About these data: all values are estimated by a machine-learned model of the named method and are neither calculated nor measured. Some random noise has been added.

With the estimated HSE06 functional, the binding energy (energy released when two neutral defects form a neutral pair) for a defect pair in zinc-blende InP with Fe on the In sublattice next to substitutional vanadium on the In site works out to 0.13 eV.
Evaluating the neutral complex binding energy for Si at a site normally held by Sb and an interstitial vanadium atom on neighbouring sites in zinc-blende GaSb with estimated HSE06 gives 1.1 eV.
The estimated r2SCAN data give the relaxed work of adhesion for the CuAu(101)/SiC(10-10) (4H structure) junction incorporating S at an areal density of 11.3 nm^-2 (remark: not checked against measurements) as 0.3 J/m2.
Based on estimated HSE06, the binding energy (cost of moving the two defects far apart, all species neutral) for an extra Pd atom between lattice sites next to an extra Nb atom between lattice sites in GeO2 (P3121) is estimated at 2.3 eV.
This section concerns an interface holding 12.8 atoms of Ti per square nanometre between RuAl(110) and MoB2(10-14) (rhombohedral MoB2 structure) (remark: this method has passed no lab check, and failed one on pairs that react), whose work of adhesion (energy per area to part the interface into relaxed surfaces, leaving the impurity where the energy is lower) in estimated r2SCAN+rVV10 is 4.9 J/m².
Going by estimated HSE06, the pairwise binding energy for As on the O sublattice adjacent to Ba on the Hf sublattice in monoclinic HfO2 (remark: all defects neutral) should be about 2.89 eV.
For a system consisting of substitutional Zr on the Ga site with the N interstitial as its nearest neighbour in Ga2O3, the estimated HSE06 pair binding strength (energy by which the neutral pair lies below its separate neutral constituents) is 2.6 eV.
The estimated r2SCAN result for the segregation energy (best interface site versus semiconductor bulk, negative values favour pile-up) of the Ga (α-gallium)/Si(111) heterointerface hosting an extra Cu atom between lattice sites (remark: an idealized interface) is about -1.4 eV.
This section concerns SnO containing a single Cd atom replacing Sn and the As_Sn substitutional defect as nearest neighbours, whose binding energy (separated minus paired, all defects neutral) in estimated HSE06 is 0.7 eV.
We report the estimated r2SCAN minimum segregation energy (interface minus semiconductor interior, at the most favourable site) for Pt at an interstitial site located at the Ge(001)/W (bcc) boundary (remark: an idealized interface) as -2.21 eV.
